Calculated results with some random noise added

approximate HSE run on monoclinic HfO2 (space group P21/c), Sc on Hf's site next to Sr on Hf's site (remark: the host may rearrange around Sc_Hf–Sr_Hf(0); the host may rearrange around Sc_Hf(+1); the host may rearrange around Sr_Hf(+2)) finished: binding energy (positive if they attract) (Fermi level at the host's own trapped hole's level) = 0.07 eV
approximate HSE run on 3C-CSi (space group F-43m, no. 216), complex formed by a C vacancy and a B-for-Si substitution finished: binding energy (positive if they attract) (Fermi level at mid-gap) = 2.35 eV